ML estimates (not calculations):

Task: estimate the ML-r2SCAN+rVV10 result for CuZn(110)/ZnO(10−10) (remark: this method failed a lab check).
Answer: work of adhesion (at most twice the metal's surface energy) 1.41 J/m²